Estimates, from a fitted model

# ML-estimated band gap [eV]; ML-estimated incompressibility [GPa]; ML-estimated formation energy [eV atom⁻¹]; ML-estimated hardness [GPa]
Ge0.41P0.59 | 1.18 47 -0.10 6.2
Gd3Br0.85Cl0.15O4 | 5.37 100 -3.61 4.68
magnesium gallium iron oxide (Mg0.97Ga1.8216Fe0.1584O4) | 4.20 190 -2.50 11.3
Cs0.2Rb0.8YHgSe3 | 2.44 30 -1.39 1.22
chromium aluminum oxide (CrAlO3) | 3.65 240 -2.91 21.7
Cl3SeP [Pna2_1] | 3.21 9 -0.64 0.69
potassium gallium silver selenide (K2Ga3AgSe6) [C2/c] | 1.95 27 -0.92 1.61
rubidium lead bromide (Rb5Pb6Br17) | 2.90 15 -1.37 0.315
barium palladium oxide (BaPdO2) | 1.69 76 -1.88 4.00
Ca3GaP3 | 1.41 56 -1.15 4.65
EuSi2O2P2 [P1] | 1.74 59 -1.86 7.0
Rb4Ag9(ScSe3)4 | 1.56 38 -1.03 1.33
NaLaCl4 | 6.89 31 -2.56 0.77
BaIn2Se2S2 | 2.78 32 -1.25 1.63
SrMnB2O5 | 4.21 90 -2.78 5.2
Cu2MnAsS4 [Pmn2_1] | 1.89 70 -0.44 2.69